Machine-learning estimates, not calculations

Task: estimate the estimated r2SCAN+rVV10 result for rhombohedral MgCN2(01-12) on tetragonal SrO2(001).
Answer: work of separation 0.4 J/m²

Task: estimate the estimated r2SCAN+rVV10 result for trigonal SiTe2(10-10) on tetragonal NbP(103).
Answer: work of separation 1.05 J/m²

Task: estimate the estimated r2SCAN+rVV10 result for cubic MgAu(111) on trigonal Co2AlSi2(0001).
Answer: work of separation 2.17 J/m²

Q: What does estimated r2SCAN+rVV10 give for the Ce(111)/CoSi(001) interface (remark: this method has passed no lab check, and failed one on pairs that react)?
A: The work of separation is 3.35 J/m².

Q: What does estimated r2SCAN+rVV10 give for fcc Au(111) on rhombohedral NaYS2(10-11) (remark: this method failed a lab check: work of separation)?
A: The work of separation is 0.78 J/m².

Task: estimate the estimated r2SCAN+rVV10 result for cubic SnF3(100) on trigonal BaZnO2(01-12).
Answer: work of separation 1.34 J/m²

Task: estimate the estimated r2SCAN+rVV10 result for tetragonal BiOBr(001) on zinc-blende AlSb(100).
Answer: work of separation 0.5 J/m²

Task: estimate the estimated r2SCAN+rVV10 result for trigonal La2O2Se(0001) on orthorhombic Cs2P3(111).
Answer: work of separation 0.29 J/m²

Q: What does estimated r2SCAN+rVV10 give for Pm-3m HfIr3(110) on I4/mcm Co2B(101)?
A: The work of separation is 5.26 J/m².

Q: What does estimated r2SCAN+rVV10 give for monoclinic Ni3Sn4(100) on rhombohedral Bi(01-12)?
A: The work of separation is 1.64 J/m².

Task: estimate the estimated r2SCAN+rVV10 result for cubic LaTe(100) on CsCl-type NdCd(111).
Answer: work of separation 1.2 J/m²

Task: estimate the estimated r2SCAN+rVV10 result for orthorhombic ScGe2(010) on tetragonal CoPt(001).
Answer: work of separation 4.54 J/m²

Task: estimate the estimated r2SCAN+rVV10 result for tetragonal MgH2(100) on orthorhombic BaZnOS(110).
Answer: work of separation 1.39 J/m²

Task: estimate the estimated r2SCAN+rVV10 result for cubic CoSi2(111) on cubic Fe4N(110).
Answer: work of separation 3.93 J/m²

Q: What does estimated r2SCAN+rVV10 give for R-3m RbHoS2(10-14) on Pnma Ca2SiO4(010)?
A: The work of separation is 0.9 J/m².

Q: What does estimated r2SCAN+rVV10 give for D022 NbGa3(001) on cubic C(100) (remark: this method failed a lab check: work of separation)?
A: The work of separation is 4.91 J/m².

Q: What does estimated r2SCAN+rVV10 give for orthorhombic ScGe(111) on anti-Ruddlesden-Popper Ca4P2O(001) (remark: this method failed a lab check: work of separation)?
A: The work of separation is 1.07 J/m².

Q: What does estimated r2SCAN+rVV10 give for L21 Co2FeAl(110) on cubic MgAl2O4(100) (remark: this method failed a lab check: work of separation)?
A: The work of separation is 1.51 J/m².

Q: What does estimated r2SCAN+rVV10 give for zircon-type CaCrO4(110) on orthorhombic Na2PtO2(011)?
A: The work of separation is 0.66 J/m².

Q: What does estimated r2SCAN+rVV10 give for monoclinic HfZrO4(001) [ferroelectric hafnia (100)] on tetragonal Zr3GeO8(001)?
A: The work of separation is 3.4 J/m².

Task: estimate the estimated r2SCAN+rVV10 result for cubic SrO(100) on perovskite PrScO3(101).
Answer: work of separation 1.15 J/m²

Q: What does estimated r2SCAN+rVV10 give for L12 VRh3(100) on α-B6O(01-12) (remark: this method failed a lab check: work of separation)?
A: The work of separation is 4.32 J/m².

Task: estimate the estimated r2SCAN+rVV10 result for Fm-3m Au(111) on Fd-3m TiW(110) [bcc (110)].
Answer: work of separation 4 J/m²

Q: What does estimated r2SCAN+rVV10 give for cubic TiRu(110) on monoclinic Ga2O3(100) (remark: this method failed a lab check: work of separation)?
A: The work of separation is 1.85 J/m².